PdBi3 [R-3m, #166]
functional: ML-r²SCAN
density of states at the Fermi level: 0.451 per eV per atom